To the reader: each result here is what a machine-learned model estimates the named functional would give, not a calculation or measurement. Some random noise has been added.

The table lists the ML-estimated DFT (r2SCAN) interfacial segregation energy (energy at the preferred interface site, taking the semiconductor interior as zero) for interstitial Cl at the boundary between Ge(001) and a film of ZrSi2 (remark: an idealized interface) as -3.1 eV.
For an extra Ta atom between lattice sites at the junction of ZrSi2 and SiGe(110) (remark: an idealized interface), the segregation energy per dopant atom expected from ML-estimated DFT (r2SCAN) is -2.5 eV.
For the relaxed work of separation (impurity left on the energetically preferred surface) of the interface between Al(111) and AlN(10-10) (wurtzite structure) containing N impurities at 4.9e14 cm⁻² (remark: not checked against measurements), ML-estimated DFT (r2SCAN) yields 2.46 J/m².
Q: What is the ML-estimated DFT (r2SCAN) interfacial work of separation (both surfaces relaxed, impurity retained by the one that binds it more strongly) for an interface holding P at 12.5 atoms per nm² between Ca(001) and WC-terminated W2C(110) (ζ-Fe2N structure) (remark: not checked against measurements)? A: 1.7 J/m².
With exchange and correlation described by ML-estimated hybrid DFT (HSE06), the association energy for neutral defects (positive = bound) for a silver substitutional on silicon adjacent to a cadmium substitutional on silicon in β-silicon nitride is about 0.6 eV.
In the case of the vacancy-bismuth pair (Vac_O–Bi_Ga) in beta-Ga2O3 (C2/m), the binding energy (positive if they attract) (between neutral defects) from ML-estimated hybrid DFT (HSE06) is 2.2 eV.
System: the W adatom adjacent to Bi substituting for S in monolayer MoS2; functional: ML-estimated hybrid DFT (HSE06); defect binding energy (pair and separate parts all uncharged, positive means bound): 0.22 eV.
The predicted binding energy of the complex (neutral defects, positive means attraction) for an interstitial molybdenum atom neighboring a chlorine substitutional on nitrogen in wurtzite GaN, using ML-estimated hybrid DFT (HSE06), is about 0.10 eV.
Q: What is the ML-estimated r²SCAN+rVV10 relaxed film-substrate work of separation for the Ga(010)-on-VN(110) (rock salt structure) interface carrying H at a coverage of 1.10 ML (remark: this method has passed no lab check, and failed one on pairs that react)? A: 1.1 J/m².
Density functional theory with ML-estimated hybrid DFT (HSE06) puts the total binding energy (energy released on assembling the neutral cluster from isolated neutral defects) for a vacancy with one Be and one Al on neighbouring lattice sites in diamond cubic Si (Fd-3m) at about 2.9 eV.
Within ML-estimated hybrid DFT (HSE06), the overall binding energy for a cluster of two Bi and two Ga substituted next to a vacancy in germanium (remark: all defects neutral) comes to 4.8 eV.
In the ML-estimated hybrid DFT (HSE06) description of the Znᵢ-Zrᵢ complex in zincblende SiGe (an ordered alloy), the Eb (neutral defects, energy released on pairing) is 0.76 eV.
The film-substrate work of separation (including relaxation, with the impurity remaining on the surface where it is more stable) obtained with ML-estimated DFT (r2SCAN) for an interface holding Cl at 0.89 monolayer coverage between Pt(001) and Sr-terminated SrHfO3(101) (orthorhombic perovskite structure) (remark: not checked against measurements) is 1.06 J/m².
Going by ML-estimated hybrid DFT (HSE06), the incremental binding energy (separate cluster and interstitial minus the combined complex, all neutral) for a vacancy whose nearest neighbours include two Se in Si (elemental silicon) with an interstitial B atom attached should be about 3.51 eV.
When an Y–Ti defect pair (Y_La–Ti_i) in rhombohedral LAO (No. 167) is treated with ML-estimated hybrid DFT (HSE06), the E_bind (positive means attraction) for neutral pair from neutral constituents is about 2.2 eV.
Applied to substitutional N on the Ge site at the boundary between Ge(001) and a film of PdIn (remark: an idealized interface), ML-estimated DFT (r2SCAN) gives the interfacial segregation energy (energy at the preferred interface site, taking the semiconductor interior as zero) as -1.3 eV.
The short answer is that the ML-estimated DFT (r2SCAN) work of adhesion (energy per area to part the interface into relaxed surfaces, leaving the impurity where the energy is lower) for the Tl(0001)/MoSi2(001) (molybdenum disilicide structure) interface after the addition of 1.3e15 atoms/cm² of H (remark: not checked against measurements) is about 0.2 J/m².
